Rh3Ga2Th4Dy2O [R3m] by ML-r2SCAN -> plasma frequency 2.4 eV
Cr3Ba2As2O2 [I4/mmm] by ML-r2SCAN (remark: without LO-TO splitting) -> highest zone-center phonon 430 cm-1